About these data: all values are estimated by a machine-learned model of the named method and are neither calculated nor measured. Some random noise has been added.

Question: For a complex of a magnesium-on-hafnium substitution and a nickel-on-hafnium substitution in m-HfO<sub>2</sub>, what is the binding energy E<sub>b</sub> for neutral pair from neutral constituents (energy cost of separating the pair) in surrogate HSE06? Answer: 0.9 eV.
For a system consisting of interstitial Mo next to interstitial Pt in diamond-cubic Ge (Fd-3m), the surrogate HSE06 complex binding energy for neutral defects (energy released on pairing) is 1.0 eV.
The segregation energy for Ni at an interstitial site located at the Si (110)/Ti₂Pd boundary (remark: an idealized interface), according to surrogate r2SCAN, is about -2.4 eV.
The full dissociation energy (cost of separating the cluster into a vacancy and individual dopants, all neutral) for a vacancy with two Te and one Se on neighbouring lattice sites in diamond cubic elemental silicon (Fd-3m, #227), according to surrogate HSE06, is 8.2 eV.
Property: neutral-state binding energy; system: the 1NN complex of Au occupying one Te site with an added Ni atom on top of the layer in 1L MoTe₂; surrogate HSE06 value: about 0.48 eV.
Using surrogate r2SCAN, we find that the segregation energy (final minus initial energy as the dopant leaves the semiconductor interior for the best interface site) for a single Pt interstitial at the boundary between SiGe (110) and a film of HfSn (relaxed from COD 2310242) (remark: an idealized interface) is -3.1 eV.
